ML-r2SCAN+rVV10 predicts that 2L-InGeTe (remark: this method failed a lab check) has an energy per unit area required to separate the layers of 0.253 J/m^2.
ML-r2SCAN+rVV10 predicts that 2L-MoFeCl5 (remark: this method failed a lab check) has an energy per unit area required to separate the layers of 0.205 J/m^2.
ML-r2SCAN+rVV10 gives bilayer Sb2S3 (remark: this method failed a lab check) an energy per unit area required to separate the layers of 0.291 J/m^2.
ML-r2SCAN+rVV10 gives 2L-RhTeCl (remark: this method failed a lab check) an energy per unit area required to separate the layers of 0.290 J/m^2.
ML-r2SCAN+rVV10 predicts that bilayer Ta2MoS6 (remark: this method failed a lab check) has an energy per unit area required to separate the layers of 0.368 J/m^2.
ML-r2SCAN+rVV10 predicts that 2L-RhS2 (remark: this method failed a lab check) has an energy per unit area required to separate the layers of 0.611 J/m^2.
ML-r2SCAN+rVV10 gives 2L-CoCl2 (remark: this method failed a lab check) an energy per unit area required to separate the layers of 0.207 J/m^2.
ML-r2SCAN+rVV10 gives bilayer PdSe (remark: this method failed a lab check) an energy per unit area required to separate the layers of 0.573 J/m^2.
ML-r2SCAN+rVV10 gives 2L-CrCu2S4 (remark: this method failed a lab check) an energy per unit area required to separate the layers of 0.321 J/m^2.
ML-r2SCAN+rVV10 gives 2L-CoSb2O3Br2 (remark: this method failed a lab check) an energy per unit area required to separate the layers of 0.251 J/m^2.
ML-r2SCAN+rVV10 predicts that 2L-LuAsS4 (remark: this method failed a lab check) has an energy per unit area required to separate the layers of 0.239 J/m^2.
ML-r2SCAN+rVV10 predicts that 2L-Ti2PS2 (remark: this method failed a lab check) has an energy per unit area required to separate the layers of 0.371 J/m^2.